Surrogate-model predictions

ML-predicted HSE06 hybrid DFT gives a gallium divacancy ($\mathrm{V_{Ga}}$–$\mathrm{V_{Ga}}$) in beta-Ga$_2$O$_3$ [#12] a binding energy (positive if they attract) (v_Ga(-1) + v_Ga(+1) → v_Ga–v_Ga(0)) of 1.35 eV.